crystal, symmetry, case, method, result
SrCdGeS4, Ama2, (010) surface, ML-r2SCAN+rVV10, valence band maximum below the vacuum level 5.26 eV
C1 N2 Na2, "C2/m, no. 12", -, ML-r2SCAN meta-GGA, average electron effective mass 0.60 mₑ
amorphous Si20As18S62, -, -, an ML model of a learned potential, density 2.12 g/cm^3
amorphous Se92Ti8 oxynitride with 17% N, -, -, an ML model of a learned potential, density 3.82 g/cm^3
Cu6 In1 Zn5, "Cmmm, no. 65", -, ML-r2SCAN meta-GGA, bulk modulus B_0 128 GPa
As1 F1 Pd1 Sr1, "P4/nmm, no. 129", (0 0 1) face, ML-RPBE, RPBE ΔE_ads(*C) 4.26 eV
Cl2 Li4 O3 Rb4, "P1, no. 1", (0 1 1̄) face, ML-r2SCAN meta-GGA, valence band maximum below the vacuum level 2.64 eV
Ga4 Ge1 S3, "I4/mmm, no. 139", -, "ML-r2SCAN, from the Fermi surface", mean plasma frequency 5.53 eV